Rough figures, taken from calculations and perturbed at random.

In approximate hybrid DFT (HSE06), the metastable (+/2+) level's depth below the conduction band minimum associated with As on Ge's site next to Sb on Ge's site in rutile GeO2 (P42/mnm) is 0.1 eV.
Estimated lowest energy found relative to the nearest-neighbour configuration for defects 5.45 Å apart in charge state +3 for the tellurium–antimony complex (Te_Si–Sb_Si) in Si (silicon) (approximate DFT (r2SCAN)): about -0.36 eV.
Q: What is the approximate hybrid DFT (HSE06) (-/0) level relative to the valence band maximum for the nitrogen–hafnium complex (N_O–Hf_Al) in theta-aluminium oxide? A: about 5.96 eV.
For the As (011̄2)–1L-WSi₂N₄ interface, approximate r2SCAN+rVV10 gives the unrelaxed interfacial cleavage energy as 0.8 J m⁻².
The approximate DFT (r2SCAN) number for the ΔG_seg at grain boundaries of a solid solution of ruthenium in copper at a temperature of 600 K is -0.06 eV.
Applied to beryllium-vacancy-assisted migration of beryllium-site zinc in BeO (beryllia) (P6₃mc, wurtzite, charge state -2), approximate hybrid DFT (HSE06) gives the migration barrier within the (0 0 1) plane as about 2.4 eV.
Estimated band offset CBM(Si₀.₇₅Ge₀.₂₅) − CBM(Si) for the Si₀.₇₅Ge₀.₂₅-on-Si(001) heterojunction (remark: the alloy is an ordered stand-in) (approximate hybrid DFT (HSE06)): about -0.12 eV.
Approximate r2SCAN with HSE06 band edges predicts the Schottky barrier to the valence band for a NbPd₃/AlGaN₂ (0001̄) Schottky contact (remark: this method failed its lab check) to be 1.7 eV.
